Estimated by a model fitted to DFT

When Sc_Si-Vac_O in α-quartz silicon dioxide is calculated with ML-estimated HSE06, the binding energy E_b (energy released on pairing) for (Sc_Si–Vac_O)^+ from Sc_Si^- + Vac_O^2+ is 3.88 eV.

When Y_Hf-O_i in m-hafnium dioxide is calculated with estimated HSE06 (remark: shallow levels aren't counted), the ε(2+/+) − E_v is 0.24 eV.

When interstitial S (S_i) diffusion in lanthanum(III) oxide in P-3m1, #164 (hexagonal, charge state 0) is calculated with ML-estimated HSE06, the migration barrier is 0.99 eV.

When Ga-vacancy-assisted migration of Ga-site Y in gallium antimonide in F-43m, #216 (zinc-blende, charge state -1) is calculated with ML-estimated HSE06, the migration barrier is 2.06 eV.

We ran ML-HSE06 on Y_Si-Vac_Si in disilicon dinitride oxide in Cmc2_1, #36 (remark: shallow levels aren't counted) and found that its ε(4−/5−) − E_v is 5.07 eV.

We ran estimated HSE06 on S_N-C_i in α-gallium(III) nitride and found that its binding energy E_b (energy released on pairing) for (S_N–C_i)^+ from S_N^+ + C_i^0 is -0.14 eV.

We ran estimated HSE06 on In_Si-Ti_Si in beta-silicon nitride and found that its binding energy E_b (energy released on pairing) for (In_Si–Ti_Si)^0 from In_Si^0 + Ti_Si^0 is 0.11 eV.

When La_Ga-Li_i in beta-gallia in C2/m, #12 is calculated with ML-predicted HSE06, the binding energy E_b (energy released on pairing) for (La_Ga–Li_i)^+ from La_Ga^0 + Li_i^+ is 0.14 eV.

When Cl_O-P_O in cuprite dicopper oxide is calculated with ML-predicted HSE06 (remark: shallow levels aren't counted), the ε(+/0) − E_v is 0.34 eV.

We ran ML-HSE06 on Ca_In-Si_In in bixbyite indium sesquioxide in Ia-3, #206 (remark: shallow levels aren't counted) and found that its ε(2+/+) − E_v is 0.36 eV.

When Si_C-N_i in cubic diamond (carbon) is calculated with ML-estimated HSE06, the binding energy E_b (energy released on pairing) for p-type limit, E_F = E_v is 0.74 eV.

We ran ML-estimated HSE06 on Ca_Ge-F_O in alpha-quartz germanium oxide in P3_121, #152 and found that its binding energy E_b (energy released on pairing) for neutral defects is 4.89 eV.